Task: estimate the ML-r²SCAN result for B<sub>3</sub>RuPt<sub>20</sub>Rh<sub>24</sub> in No. 65.
Answer: lowest plasma frequency 4.33 eV

Q: What does ML-r²SCAN give for Ru<sub>2</sub>SbGa in No. 123?
A: The lowest plasma frequency is 4.80 eV.

Task: estimate the ML-r²SCAN result for Co<sub>4</sub>NiSi<sub>5</sub> in No. 123.
Answer: lowest plasma frequency 3.54 eV

Q: What does ML-r²SCAN give for Ca2Zn3Al in Cm?
A: The lowest plasma frequency is 3.45 eV.

Q: What does ML-r²SCAN give for MgAuGe in No. 62?
A: The lowest plasma frequency is 4.34 eV.

Task: estimate the ML-r²SCAN result for YSrAu5 in Pnma.
Answer: lowest plasma frequency 3.14 eV

Task: estimate the ML-r²SCAN+rVV10 result for Ba<sub>4</sub>BiP<sub>2</sub> in No. 122.
Answer: lowest plasma frequency 1.34 eV

Q: What does ML-r²SCAN give for CrPtSn in No. 62?
A: The lowest plasma frequency is 2.59 eV.

Q: What does ML-r²SCAN give for YAg5Al7 in Imm2?
A: The lowest plasma frequency is 4.10 eV.

Task: estimate the ML-r²SCAN result for Hf<sub>6</sub>PdSn<sub>2</sub> in No. 189.
Answer: lowest plasma frequency 1.73 eV

Task: estimate the ML-r²SCAN result for La<sub>5</sub>Si<sub>2</sub>F in No. 140.
Answer: lowest plasma frequency 1.76 eV

Task: estimate the ML-r²SCAN result for Sr3Rh4Al12 in P63/mmc.
Answer: lowest plasma frequency 1.65 eV

Q: What does ML-r²SCAN give for Zr<sub>4</sub>CoZn in No. 18?
A: The lowest plasma frequency is 1.68 eV.

Task: estimate the ML-r²SCAN result for Y<sub>5</sub>La<sub>4</sub>O in No. 79.
Answer: lowest plasma frequency 1.56 eV

Q: What does ML-r²SCAN give for Cu6HSi2 in Pmma?
A: The lowest plasma frequency is 5.36 eV.

Q: What does ML-r²SCAN give for Mg<sub>5</sub>AgSn<sub>2</sub>Ga<sub>2</sub> in No. 127?
A: The lowest plasma frequency is 4.15 eV.

Q: What does ML-r²SCAN give for Ag<sub>2</sub>O<sub>6</sub>Si in No. 189?
A: The lowest plasma frequency is 1.23 eV.

Q: What does ML-r²SCAN give for Ir<sub>2</sub>Pb<sub>5</sub> in No. 15?
A: The lowest plasma frequency is 2.67 eV.

Task: estimate the ML-r²SCAN result for Fe<sub>4</sub>AlSn in No. 65.
Answer: lowest plasma frequency 4.94 eV

Q: What does ML-r²SCAN+rVV10 give for SrGa2SnBi2 in Pmc21?
A: The lowest plasma frequency is 1.97 eV.

Q: What does ML-r²SCAN give for YPtAs in No. 194?
A: The lowest plasma frequency is 2.64 eV.

Task: estimate the ML-r²SCAN result for Tb3Ni7B2 in P63/mmc.
Answer: lowest plasma frequency 2.29 eV

Task: estimate the ML-r²SCAN+rVV10 result for Sr<sub>3</sub>ScTe<sub>4</sub> in No. 65.
Answer: lowest plasma frequency 2.32 eV

Task: estimate the ML-r²SCAN+rVV10 result for Y5SnBi3Te11Rh3 in P3m1.
Answer: lowest plasma frequency 0.45 eV

Task: estimate the ML-r²SCAN+rVV10 result for CaAgN<sub>2</sub> in No. 129.
Answer: lowest plasma frequency 1.60 eV

Task: estimate the ML-r²SCAN result for Si<sub>2</sub>Pt<sub>6</sub>Rh<sub>15</sub>Au<sub>3</sub> in No. 109.
Answer: lowest plasma frequency 2.89 eV

Q: What does ML-r²SCAN give for Ba<sub>6</sub>Al<sub>3</sub>N in No. 14?
A: The lowest plasma frequency is 0.84 eV.

Q: What does ML-r²SCAN give for Ta<sub>12</sub>V<sub>3</sub>Co<sub>4</sub>Sn<sub>11</sub>W<sub>6</sub> in No. 139?
A: The lowest plasma frequency is 1.31 eV.

Q: What does ML-r²SCAN give for Mg<sub>3</sub>Rh<sub>2</sub>Pd in No. 65?
A: The lowest plasma frequency is 5.46 eV.

Task: estimate the ML-r²SCAN result for Y2PdIn3 in Pmm2.
Answer: lowest plasma frequency 2.97 eV

Task: estimate the ML-r²SCAN+rVV10 result for Ca<sub>3</sub>Bi<sub>4</sub> in No. 63.
Answer: lowest plasma frequency 1.46 eV

Q: What does ML-r²SCAN give for AuIrV<sub>4</sub> in No. 140?
A: The lowest plasma frequency is 1.86 eV.